These calculated values have been blurred a little, so none is exact.

What does approximate r2SCAN+rVV10 with HSE06 band edges give for the valence band discontinuity ΔE_v (positive if higher in the film) of the cubic CdS (100)/rock-salt NdN (100) heterojunction (remark: 4f levels left out)? about -1.5 eV.
For Fm-3m BaF2(111) on P4/nmm WO3(001), we find the approximate r2SCAN+rVV10 with HSE06 band edges valence band discontinuity ΔE_v (positive if higher in the film) to be about -0.46 eV.
Approximate r2SCAN+rVV10 with HSE06 band edges predicts the valence band discontinuity ΔE_v (positive if higher in the film) for the orthorhombic SrN6 (001)/brownmillerite Ba2In2O5 (100) heterojunction to be -1.39 eV.
With approximate r2SCAN+rVV10 with HSE06 band edges, the valence band discontinuity ΔE_v (positive if higher in the film) for the cubic CaF2 (111)/rhombohedral CaCO3 (0001) heterojunction is -2.6 eV.
Property: valence band discontinuity ΔE_v (positive if higher in the film); system: Cmcm InPO4(011) on Pna21 ZnSiN2(010); approximate r2SCAN+rVV10 with HSE06 band edges value: about -1.25 eV.
For the monoclinic ZnAs2 (100)/trigonal Sm2O2Se (01-11) heterojunction (remark: 4f levels left out), approximate r2SCAN+rVV10 with HSE06 band edges gives the valence band discontinuity ΔE_v (positive if higher in the film) as 1.17 eV.
For R-3m BaNiF6(11-20) on Pn-3m Ag2O(100), approximate r2SCAN+rVV10 with HSE06 band edges gives the valence band discontinuity ΔE_v (positive if higher in the film) as about -3.0 eV.
Using approximate r2SCAN+rVV10 with HSE06 band edges, we find that the valence band discontinuity ΔE_v (positive if higher in the film) for the monoclinic AlNbO4 (110)/cubic LaAlO3 (110) heterojunction is about -0.3 eV.
For reference, the approximate r2SCAN+rVV10 with HSE06 band edges valence band discontinuity ΔE_v (positive if higher in the film) for the α-BaCu2S2 (100)/orthorhombic BaTiO3 (100) heterojunction is 2.76 eV.
The valence band discontinuity ΔE_v (positive if higher in the film) that approximate r2SCAN+rVV10 with HSE06 band edges assigns to the InSe (0001) (P-6m2)/monoclinic Gd3BiO3 (20-1) heterojunction (remark: 4f levels left out) is about -0.9 eV.
With the approximate r2SCAN+rVV10 with HSE06 band edges functional, the valence band discontinuity ΔE_v (positive if higher in the film) for P42/nmc ZrO2(101) on R3m MoS2(0001) works out to about -2.75 eV.
The approximate r2SCAN+rVV10 with HSE06 band edges data give the valence band discontinuity ΔE_v (positive if higher in the film) for the cubic CeO2 (111)/tetragonal Bi2O2Se (101) heterojunction as about -2.42 eV.
Using approximate r2SCAN+rVV10 with HSE06 band edges, we find that the valence band discontinuity ΔE_v (positive if higher in the film) for the cubic ZnS (110)/monoclinic ZnSiO3 (100) heterojunction is 2.09 eV.
Approximate r2SCAN+rVV10 with HSE06 band edges valence band discontinuity ΔE_v (positive if higher in the film) for Cmc21 Ca3Ti2O7(100) on P21/c La2Si2O7(011): about 1.07 eV.
Approximate r2SCAN+rVV10 with HSE06 band edges | P21/c Ba3As14(010) on P42/mmc PtS(101) | valence band discontinuity ΔE_v (positive if higher in the film) | 0.17 eV
The approximate r2SCAN+rVV10 with HSE06 band edges functional places the valence band discontinuity ΔE_v (positive if higher in the film) for Fd-3m Ge(110) on Imma SiB3(110) at about 0.8 eV.
